Rough figures, taken from calculations and perturbed at random

{"compound": "tetragonal SrTiO3", "system": "interstitial Be (Be_i) diffusion, 2+ charge state", "method": "approximate r2SCAN meta-GGA", "migration barrier (in all three dimensions) [eV]": 1.77}
{"compound": "zinc blende BAs", "system": "interstitial Ti (Ti_i) diffusion, neutral charge state, unpaired electrons: 2", "method": "approximate HSE06 hybrid DFT", "migration barrier (in all three dimensions) [eV]": 2.56}
{"compound": "β-Si3N4", "system": "interstitial Sn (Sn_i) diffusion, neutral charge state", "method": "approximate HSE06 hybrid DFT", "migration barrier (along [0 0 1]) [eV]": 0.13}
{"compound": "AlAs", "space_group": "F-43m", "system": "Fe migration by the interstitial mechanism, zinc-blende, charge 0, unpaired electrons: 2", "method": "approximate HSE06 hybrid DFT", "migration barrier (in all three dimensions) [eV]": 0.8}
{"compound": "rhombohedral LiTaO3", "system": "interstitial Cl (Cl_i) diffusion, 1- charge state", "method": "approximate r2SCAN meta-GGA", "remark": "In r2SCAN another form that isn't compact lies up to 0.3 eV below the one that the barrier counts from", "migration barrier (in all three dimensions) [eV]": 0.85}
{"compound": "LaAlO3", "space_group": "R-3c", "system": "Li migration by the interstitial mechanism, rhombohedral, charge +1", "method": "approximate r2SCAN meta-GGA", "migration barrier (in all three dimensions) [eV]": 0.52}
{"compound": "wurtzite ZnO", "system": "interstitial Ag (Ag_i) diffusion, 1+ charge state", "method": "approximate HSE06 hybrid DFT", "migration barrier (within the (0 0 1) plane) [eV]": 0.59}
{"compound": "zinc blende ZnSe", "system": "interstitial Al (Al_i) diffusion, 3+ charge state", "method": "approximate HSE06 hybrid DFT", "remark": "In r2SCAN a form with the displaced host atom further from the guest, or the host further rearranged, lies up to 0.2 eV below the lowest compact form", "migration barrier (in all three dimensions) [eV]": 1.84}
{"compound": "HfO2", "space_group": "Pca21", "system": "S migration by the vacancy mechanism, polar orthorhombic, on O's site, paired with a vacancy of O, charge +2", "method": "approximate HSE06 hybrid DFT", "migration barrier (along [0 0 1]) [eV]": 1.46}
{"compound": "θ-Al2O3", "system": "interstitial Ga (Ga_i) diffusion, 3+ charge state", "method": "approximate r2SCAN meta-GGA", "migration barrier (along [0 1 0]) [eV]": 0.49}
{"compound": "diamond-cubic Si", "system": "interstitial Mg (Mg_i) diffusion, 2+ charge state", "method": "approximate r2SCAN meta-GGA", "migration barrier (in all three dimensions) [eV]": 1.47}
{"compound": "4H-SiC", "system": "Va_Si-mediated S_Si diffusion, 2- charge state", "method": "approximate r2SCAN meta-GGA", "migration barrier (within the (0 0 1) plane) [eV]": 4.62}
{"compound": "rhombohedral YOF", "system": "Va_Y-mediated Ca_Y diffusion, 4- charge state", "method": "approximate r2SCAN meta-GGA", "remark": "The guest and the vacancy have formal charges of one sign, so they may repel, and be kept together only by the definition", "migration barrier (within the (0 0 1) plane) [eV]": 3.05}
{"compound": "wurtzite GaN", "system": "interstitial Ti (Ti_i) diffusion, 2+ charge state, unpaired electrons: 2", "method": "approximate r2SCAN meta-GGA", "remark": "If the spin changes on the way, to 0 unpaired electrons, the barrier in r2SCAN could be as low as 1.26 eV; If the spin changes on the way, to 0 unpaired electrons, the barrier in HSE06 could be as low as 1.52 eV", "migration barrier (within the (0 0 1) plane) [eV]": 1.67}
{"compound": "fcc Ni", "system": "Va_Ni-mediated Re_Ni diffusion", "method": "approximate r2SCAN meta-GGA", "migration barrier (in all three dimensions) [eV]": 1.56}
{"compound": "rutile GeO2", "system": "interstitial Ag (Ag_i) diffusion, 1+ charge state", "method": "approximate r2SCAN meta-GGA", "migration barrier (along [0 0 1]) [eV]": 0.11}
{"compound": "NiSi2", "space_group": "Fm-3m", "system": "Mo migration by the vacancy mechanism, fluorite-type, on Ni's site, paired with a vacancy of Ni", "method": "approximate r2SCAN meta-GGA", "remark": "In r2SCAN the search met a form with two or more host atoms on other elements' sites, 2.7 eV under the path's top; The r2SCAN search in 96 sites also met a path whose top is at only about 2.5 eV", "migration barrier (in all three dimensions) [eV]": 3.96}
{"compound": "monoclinic ZrO2", "system": "interstitial Au (Au_i) diffusion, 3+ charge state", "method": "approximate r2SCAN meta-GGA", "migration barrier (within the (1 0 0) plane) [eV]": 3.71}
{"compound": "rock salt ZrN", "system": "Va_N-mediated P_N diffusion", "method": "approximate r2SCAN meta-GGA", "migration barrier (in all three dimensions) [eV]": 3.69}
{"compound": "zinc blende ZnS", "system": "interstitial Sn (Sn_i) diffusion, 2+ charge state", "method": "approximate HSE06 hybrid DFT", "remark": "In r2SCAN a form with the displaced host atom further from the guest, or the host further rearranged, lies up to 0.2 eV below the lowest compact form", "migration barrier (in all three dimensions) [eV]": 0.19}
{"compound": "WC-type TaN", "system": "interstitial C (C_i) diffusion", "method": "approximate r2SCAN meta-GGA", "migration barrier (in all three dimensions) [eV]": 3.33}
{"compound": "WS2", "space_group": "P63/mmc", "system": "In migration by the interstitial mechanism, bulk 2H, charge +1", "method": "approximate HSE06 hybrid DFT", "remark": "r2SCAN's barrier changed by -0.28 eV from the smaller supercell to the larger, so it may not be converged in the cell's size", "migration barrier (within the (0 0 1) plane) [eV]": 1.68}
{"compound": "bcc W", "system": "Va_W-mediated Sn_W diffusion", "method": "approximate r2SCAN meta-GGA", "migration barrier (in all three dimensions) [eV]": 1.99}
{"compound": "GaP", "space_group": "F-43m", "system": "Se migration by the vacancy mechanism, zinc-blende, on P's site, paired with a vacancy of P, charge -2", "method": "approximate r2SCAN meta-GGA", "migration barrier (in all three dimensions) [eV]": 3.12}
{"compound": "Rh", "space_group": "Fm-3m", "system": "vanadium migration by the vacancy mechanism, fcc, on Rh's site, paired with a vacancy of Rh", "method": "approximate r2SCAN meta-GGA", "migration barrier (in all three dimensions) [eV]": 1.77}
{"compound": "bixbyite Sc2O3", "system": "Va_Sc-mediated Zr_Sc diffusion, 2- charge state", "method": "approximate HSE06 hybrid DFT", "migration barrier (in all three dimensions) [eV]": 2.95}
{"compound": "Y2O3", "space_group": "Ia-3", "system": "Sn migration by the interstitial mechanism, bixbyite, charge +4", "method": "approximate r2SCAN meta-GGA", "migration barrier (in all three dimensions) [eV]": 2.37}
{"compound": "HfZrO4", "space_group": "Pc", "system": "S migration by the interstitial mechanism, ordered ferroelectric, charge +2", "method": "approximate r2SCAN meta-GGA", "migration barrier (along [1 0 0]) [eV]": 1.37}
{"compound": "ordered zinc blende InGaAs2", "system": "interstitial Li (Li_i) diffusion, 1+ charge state", "method": "approximate HSE06 hybrid DFT", "migration barrier (within the (0 0 1) plane) [eV]": 0.44}
{"compound": "hexagonal La2O3", "system": "interstitial In (In_i) diffusion, 1+ charge state", "method": "approximate HSE06 hybrid DFT", "migration barrier (within the (0 0 1) plane) [eV]": 0.47}
{"compound": "garnet Y3Al5O12", "system": "interstitial Ta (Ta_i) diffusion, 5+ charge state", "method": "approximate r2SCAN meta-GGA", "remark": "In r2SCAN a form with the displaced host atom further from the guest, or the host further rearranged, lies up to 0.5 eV below the lowest compact form", "migration barrier (in all three dimensions) [eV]": 1.55}
{"compound": "Ga2O3", "space_group": "C2/m", "system": "Sb migration by the interstitial mechanism, β-phase, charge +3", "method": "approximate r2SCAN meta-GGA", "migration barrier (along [0 1 0]) [eV]": 0.66}